{"compound": "orthorhombic Ta3N5(001) on cubic CdF2(110), lattice match 2", "method": "ML-r2SCAN+rVV10", "interfacial dipole energy [eV]": 0.51}